Estimated by a model fitted to DFT

{"formula": "monoclinic HfO2", "case": "Cu interstitial adjacent to the Cu_i defect", "xc": "surrogate HSE06", "remark": "shallow levels aren't counted", "transition level for +3/+2 relative to the VBM [eV]": 2.18}